Q: What does ML-r2SCAN shifted to the HSE06 gap give for NaSc3(H2AsO3)6(HAsO3)2 in P-1?
A: The 589 nm birefringence is 0.05.

Task: estimate the ML-r2SCAN, against HSE06's band edges result for interstitial antimony in γ-calcium orthogermanate.
Answer: trap depth of the deepest defect level, relative to the nearest band edge 2.3 eV

Q: What does ML-r2SCAN give for Ba2Ge7O18 in P-1?
A: The mean vibrational frequency is 405 cm-1.

Q: What does ML-r2SCAN with HSE06's shift give for amorphous Al48B32Te20 oxide (remark: a learned potential made the glass; this method failed a lab check)?
A: The refractive index n at λ = 633 nm is 1.74.

Q: What does ML-r2SCAN+U and PBEsol+U give for La2FeAlO6 in P21/c?
A: The RI is 2.4.

Task: estimate the ML-r2SCAN result for LaMg2PdGe in I4mm.
Answer: longitudinal sound velocity 4.6 km s⁻¹

Q: What does ML-r2SCAN give for KRb3Si4H12 in P-1?
A: The gap to the next-higher conduction band is 0.2 eV.

Task: estimate the ML-r2SCAN result for Ti8FeAg3 in P4/mmm.
Answer: stiffness coefficient c44 85 GPa